# Approximate values from a learned model for materials that may not exist (not simulated directly)

1. Sb–Te–Se glass (24 at.% Sb, 40 at.% Te and 36 at.% Se): ML-r2SCAN+rVV10 (remark: a learned potential made the glass) E_form -0.03 eV per atom
2. Si–Te–Se glass (27 at.% Si, 22 at.% Te and 51 at.% Se): ML-r2SCAN+rVV10 (remark: a learned potential made the glass) E_form -0.25 eV per atom
3. Hf₀.₆₉Si₀.₁₉Mg₀.₁₂Ox glass: ML-r2SCAN+rVV10 (remark: a learned potential made the glass) E_form -3.51 eV per atom
4. amorphous Si63Y37 oxynitride with 34% N: ML-r2SCAN+rVV10 (remark: a learned potential made the glass) E_form -2.63 eV per atom
5. amorphous Zr62La38 oxynitride with 47% N: ML-r2SCAN+rVV10 (remark: a learned potential made the glass) E_form -2.70 eV per atom
6. Zr–Hf–O glass (47 at.% Zr, 22 at.% Hf and 31 at.% O, density 2.080 g/cm³): ML-r2SCAN+rVV10 (remark: a learned potential made the glass) E_form -1.68 eV per atom
7. B–P glass (34 at.% B and 66 at.% P): ML-r2SCAN meta-GGA (remark: a learned potential made the glass) E_form -0.11 eV per atom
8. Mn–Mo–P glass (84 at.% Mn, 5 at.% Mo and 11 at.% P): ML-r2SCAN meta-GGA (remark: a learned potential made the glass) E_form 0.05 eV per atom
9. amorphous Nb32Sb20Te32Se16: ML-r2SCAN+rVV10 (remark: a learned potential made the glass) E_form -0.33 eV per atom
10. Zr–H glass (52 at.% Zr and 48 at.% H, density 2.395 g/cm³): ML-r2SCAN+rVV10 (remark: a learned potential made the glass) E_form -0.37 eV per atom
11. Ti–Zr glass (65 at.% Ti and 35 at.% Zr): ML-r2SCAN meta-GGA (remark: a learned potential made the glass) E_form 0.13 eV per atom
12. Ti–B–N glass (39 at.% Ti, 41 at.% B and 20 at.% N, density 2.835 g/cm³): ML-r2SCAN+rVV10 (remark: a learned potential made the glass) E_form -0.71 eV per atom
13. B₀.₆₇Nb₀.₃₃Ox glass: ML-r2SCAN+rVV10 (remark: a learned potential made the glass) E_form -2.62 eV per atom
14. Si₀.₆₆Zr₀.₁₇Ca₀.₁B₀.₀₇Ox glass: ML-r2SCAN+rVV10 (remark: a learned potential made the glass) E_form -3.09 eV per atom
15. amorphous Fe54Ga46 oxide: ML-r2SCAN+rVV10 (remark: a learned potential made the glass) E_form -2.03 eV per atom
16. Ge–As–Te–Se glass (39 at.% Ge, 15 at.% As, 16 at.% Te and 30 at.% Se): ML-r2SCAN+rVV10 (remark: a learned potential made the glass) E_form -0.03 eV per atom
17. amorphous Si33Ge9Te58: ML-r2SCAN+rVV10 (remark: a learned potential made the glass) E_form 0.04 eV per atom
18. Ga–Sb–Te–S glass (19 at.% Ga, 5 at.% Sb, 23 at.% Te and 53 at.% S): ML-r2SCAN+rVV10 (remark: a learned potential made the glass) E_form -0.30 eV per atom
19. In₀.₄₈Hf₀.₃₂Si₀.₂Ox glass: ML-r2SCAN+rVV10 (remark: a learned potential made the glass) E_form -2.69 eV per atom
20. amorphous Sn40In38Ge22 oxide: ML-r2SCAN+rVV10 (remark: a learned potential made the glass) E_form -1.76 eV per atom
21. In–Al–Te–S glass (17 at.% In, 9 at.% Al, 40 at.% Te and 34 at.% S): ML-r2SCAN+rVV10 (remark: a learned potential made the glass) E_form -0.39 eV per atom
22. TeTiLaOx glass (Te:Ti:La = 85:8:7): ML-r2SCAN+rVV10 (remark: a learned potential made the glass) E_form -1.43 eV per atom
23. B₀.₄₅Al₀.₃₉Nb₀.₁₆Ox glass: ML-r2SCAN+rVV10 (remark: a learned potential made the glass) E_form -2.82 eV per atom
24. Co–Fe–Al glass (48 at.% Co, 42 at.% Fe and 10 at.% Al): ML-r2SCAN meta-GGA (remark: a learned potential made the glass) E_form 0.00 eV per atom
25. amorphous Si16Se80Nb4: ML-r2SCAN+rVV10 (remark: a learned potential made the glass) E_form -0.21 eV per atom
26. Mg–Sb–Se–S glass (9 at.% Mg, 6 at.% Sb, 19 at.% Se and 66 at.% S): ML-r2SCAN+rVV10 (remark: a learned potential made the glass) E_form -0.13 eV per atom
27. Si₀.₆₅Mg₀.₂₂Al₀.₁₃Ox glass: ML-r2SCAN+rVV10 (remark: a learned potential made the glass) E_form -3.00 eV per atom
28. Ga–Sb–Te glass (15 at.% Ga, 35 at.% Sb and 50 at.% Te): ML-r2SCAN+rVV10 (remark: a learned potential made the glass) E_form -0.08 eV per atom
29. amorphous Ta84Mg16 oxynitride with 23% N: ML-r2SCAN+rVV10 (remark: a learned potential made the glass) E_form -2.62 eV per atom
30. Si₀.₄₄Al₀.₃Mg₀.₂₆Ox glass: ML-r2SCAN+rVV10 (remark: a learned potential made the glass) E_form -3.04 eV per atom
31. Hf-Si-Ba-O-N glass (cation ratio Hf:Si:Ba = 83:9:8, N/(N+O) = 0.17): ML-r2SCAN+rVV10 (remark: a learned potential made the glass) E_form -3.28 eV per atom
32. Sr₀.₄₈Si₀.₃₄Al₀.₁₈Ox glass: ML-r2SCAN+rVV10 (remark: a learned potential made the glass) E_form -3.25 eV per atom